Within ML-DD-RSH-CAM with spin-orbit coupling, Cu₆Hg₃Y₃Te₄S₈ in Cm is found to have an estimated electronic band gap of 0.76 eV.

C₂H₈Cl₃CuP in C2/c was studied in ML-HSE06, where its estimated electronic band gap equals 3.35 eV.

Zr₄AgSe₂ in I4/mmm was studied in ML-HSE06, where its estimated electronic band gap equals 0.00 eV.

Rb₂NbAs₇Se₇Cl₁₃ in P2₁ was studied in ML-HSE06, where its estimated electronic band gap equals 1.62 eV.

Within ML-HSE06, Rb3NbSe4 in Pna21 is found to have an estimated electronic band gap of 2.75 eV.

Pb₅Ti₆PdO₁₈ in Pmm2 was studied in ML-HSE06, where its estimated electronic band gap equals 2.57 eV.

Within ML-HSE06, Sr₄Np₆O₁₉ in I23 is found to have an estimated electronic band gap of 2.54 eV.

H13C14N5 in P-1 was studied in ML-DD-r2SCANH with spin-orbit coupling, where its estimated electronic band gap equals 4.94 eV.

Cs₃ErCl₆ in P2₁/c was studied in ML-HSE06 (remark: 4f levels left out), where its estimated electronic band gap equals 6.71 eV.

Within ML-HSE06, K3Cr3TiO8 in R-3m is found to have an estimated electronic band gap of 4.14 eV.

Na₃Ga₃As₄ in Pnna was studied in ML-HSE06, where its estimated electronic band gap equals 1.19 eV.

Within ML-HSE06, Mg2SiS2Se2 in C2 is found to have an estimated electronic band gap of 3.60 eV.

diantimony trisulfide (Sb₂S₃) in P6₃ was studied in ML-HSE06, where its estimated electronic band gap equals 2.29 eV.

Na₂LiPa₃TiO₁₁ in C2/m was studied in ML-HSE06, where its estimated electronic band gap equals 4.55 eV.

HfMgAlNiBi in P3m1 was studied in ML-HSE06, where its estimated electronic band gap equals 0.00 eV.

Na₄Am₄TeSe₇ in R3̄m was studied in ML-HSE06, where its estimated electronic band gap equals 0.00 eV.

Y2Te3Pt6C4 in I-4m2 was studied in ML-HSE06, where its estimated electronic band gap equals 0.00 eV.

Li₂MgZrO₄ in Imm2 was studied in ML-HSE06, where its estimated electronic band gap equals 5.20 eV.

Within ML-HSE06, Cs₂AgLuBi₂ in Ibam is found to have an estimated electronic band gap of 1.06 eV.

GaSiPo in R-3m was studied in ML-HSE06, where its estimated electronic band gap equals 0.73 eV.

LiTi₂(P₂O₇)₂ in P1̄ was studied in ML-HSE06, where its estimated electronic band gap equals 1.22 eV.

Within ML-HSE06, InPu₂Br₆ in P3̄1m is found to have an estimated electronic band gap of 0.06 eV.

Sr₆TaTe₄As₃O₁₂ in P1̄ was studied in ML-HSE06, where its estimated electronic band gap equals 2.03 eV.

Within ML-HSE06, CuIn₂Te₂S₂ in Fddd is found to have an estimated electronic band gap of 0.00 eV.